{"formula": "ZnPtCoMg", "sg": "F4̄3m, cubic", "xc": "ML-r²SCAN", "sunlight absorbed by an opaque piece [%]": 32.8}
{"formula": "CuCo₄Fe₅", "sg": "P4/mmm, tetragonal", "xc": "ML-r²SCAN", "sunlight absorbed by an opaque piece [%]": 37.1}
{"formula": "Hf₂Mg₁₂In₃Ge₃Pd₁₂", "sg": "P4/mmm, tetragonal", "xc": "ML-r²SCAN", "sunlight absorbed by an opaque piece [%]": 33.2}
{"formula": "TiYB₄", "sg": "Pbam, orthorhombic", "xc": "ML-r²SCAN", "sunlight absorbed by an opaque piece [%]": 52.3}